Estimates from a network trained on simulations for known or invented materials (not simulated directly):

Calculations on tetragonal MgZr3Pd4 (1 0 3) in I4/mmm with an ML model of the study of adsorption in HSE06+D4 (starting from r2SCAN's structures) yield a ΔE_S* (HSE06+D4) of -3.34 eV.

Calculations on hexagonal Fe6Ge2Si (11-21) in P-62m with ML-r²SCAN yield a DFT-r2SCAN adsorption energy of atomic nitrogen of -0.62 eV.